{"formula": "triclinic YZrS4", "sg": "P-1", "case": "300 K", "xc": "ML-r²SCAN", "κL (isotopically pure) [W/m·K]": 4}
{"formula": "Cu3Au (111) on top of ZrO2 (−111) (baddeleyite structure)", "xc": "ML-r2SCAN+rVV10 with HSE06 band edges", "ΦBn [eV]": 1.6}
{"formula": "a-(SiO2)0.684(Ta2O5)0.316", "xc": "an ML model of a learned potential", "mass per unit volume [g/cm3]": 4.4}
{"formula": "In7Al9Se24", "sg": "Cm", "xc": "ML-HSE", "estimated band gap Eg [eV]": 2.0}